Within ML-DFT (r2SCAN), the (010) surface of DyNiSn4 (Cmmm) is found to have a work function of 4.4 eV.
a (01-11)-oriented trigonal VNb2 surface (P-3m1) was studied in ML-DFT (r2SCAN), where its work function equals 4.4 eV.
Within ML-DFT (PBEsol), a (211)-oriented cubic NdP2 surface (Fd-3m) is found to have a work function of 3.9 eV.
a (001)-oriented tetragonal Pa3Fr4O10 surface (I4/mmm) was studied in ML-DFT (r2SCAN), where its work function equals 3.3 eV.